Machine-learning estimates, not calculations

| crystal | theory | remark | interfacial work of separation [J m⁻²] |
|---|---|---|---|
| PdTe2(0001) [P-3m1]/PtAl(100) [P213] | estimated r2SCAN+rVV10 | - | 1.37 |
| Zr(0001)/α-silicon nitride-structured Si3N4(0001) | estimated r2SCAN+rVV10 | this method failed its lab check | 3.33 |
| Fe3Al(100) [Fm-3m]/VB(010) [Cmcm] | estimated r2SCAN+rVV10 | - | 5.66 |
| Pnnm Pd2B(010) on F-43m BP(110) | estimated r2SCAN+rVV10 | this method failed a lab check: work of separation | 2.49 |
| TiRe(110) [Pm-3m]/ZrB2(10-11) [P6/mmm] | estimated r2SCAN+rVV10 | - | 4.97 |
| NiSi(001) [Pnma]/Bi2Se3(0001) [R-3m] | estimated r2SCAN+rVV10 | this method failed a lab check: work of separation | 0.65 |
| LuPd(110) [Pm-3m]/GaAs(100) [F-43m] | estimated r2SCAN+rVV10 | this method failed a lab check: work of separation | 2.06 |
| LaRu2(111) [Fd-3m]/Co2MnAl(111) [Fm-3m] | estimated r2SCAN+rVV10 | - | 3.51 |
| Pnma Ru2Si(001) on P4/mmm MnIr(112) | estimated r2SCAN+rVV10 | - | 5.27 |
| Ti3AlN(111) [Pm-3m]/FeNi3(111) [Pm-3m] | estimated r2SCAN+rVV10 | - | 4.85 |
| TiSe(10-10) [P63/mmc]/BaS3(001) [P-421m] | estimated r2SCAN+rVV10 | this method failed a lab check: work of separation | 1.66 |
| AgScO2(0001) [R-3m]/RhF3(01-12) [R-3c] | estimated r2SCAN+rVV10 | - | 1.22 |
| BaBr2(101) [Pnma]/Nb2O5(001) [C2/c] | estimated r2SCAN+rVV10 | - | 0.6 |
| Nd2O2Se(0001) [P-3m1]/V2O5(001) [P21/m] | estimated r2SCAN+rVV10 | - | 1.02 |
| P63/mmc Zr2InN(0001) on I41md NbP(001) | estimated r2SCAN+rVV10 | - | 4.11 |
| TmIn3(110) [Pm-3m]/Mg(0001) [P63/mmc] | estimated r2SCAN+rVV10 | - | 1.39 |
| Ru(10-11) [P63/mmc]/LaRu2(100) [Fd-3m] | estimated r2SCAN+rVV10 | - | 4.08 |
| TiGa3(112) [I4/mmm]/Ir(111) [Fm-3m] | estimated r2SCAN+rVV10 | - | 4.3 |
| CuScS2(11-20) [P3m1]/CaBr2(010) [Pnnm] | estimated r2SCAN+rVV10 | - | 0.65 |
| Ga(100) [Cmce]/MgF2(100) [P42/mnm] | estimated r2SCAN+rVV10 | this method failed a lab check: work of separation | 0.31 |
| 4H SiC(11-20)/RhF3(01-12) [R-3c] | estimated r2SCAN+rVV10 | - | 2.94 |
| YCuO2(11-22) [P63/mmc]/AgGaSe2(101) [I-42d] | estimated r2SCAN+rVV10 | - | 1.01 |
| NiGe(001) [Pnma]/SrMg2Bi2(10-11) [P-3m1] | estimated r2SCAN+rVV10 | this method failed a lab check: work of separation | 0.96 |
| Cu(110) [Fm-3m]/LuMg(100) [Pm-3m] | estimated r2SCAN+rVV10 | - | 3.72 |
| Nb2B3(010) [Cmcm]/YSi(111) [Cmcm] | estimated r2SCAN+rVV10 | - | 3.11 |
| Ni(111) [Fm-3m]/Sr(10-10) [P63/mmc] | estimated r2SCAN+rVV10 | - | 2.44 |
| YAg(110) [Pm-3m]/Mo3Ge(110) [Pm-3n] | estimated r2SCAN+rVV10 | - | 3.2 |
| P6/mmm NbB2(10-11) on Fd-3m MgCu2(110) | estimated r2SCAN+rVV10 | - | 2.64 |
| Fe(111) [Im-3m]/YGe3(001) [Cmcm] | estimated r2SCAN+rVV10 | - | 3.6 |
| Fe3O4(110) [Fd-3m]/Cs2ZrCl6(110) [Fm-3m] | estimated r2SCAN+rVV10 | this method failed a lab check: work of separation | 0.45 |
| Ir3Ge7(110) [Im-3m]/C(110) [Fd-3m] | estimated r2SCAN+rVV10 | this method failed a lab check: work of separation | 3.17 |
| MoN(10-10) [P63mc]/PdGe(011) [Pnma] | estimated r2SCAN+rVV10 | - | 1.97 |